{"formula": "Fm-3m KCl(100) on P21 HfZrO4(001) [ferroelectric hafnia (100)]", "xc": "ML-r2SCAN+rVV10", "remark": "this method failed a lab check", "work of separation W_sep [J m⁻²]": 0.6}
{"formula": "Y2Th3O9", "sg": "I-4m2", "xc": "ML-HSE06", "remark": "without LO-TO splitting", "maximum zone-center phonon frequency (no LO-TO splitting) [cm^-1]": 613}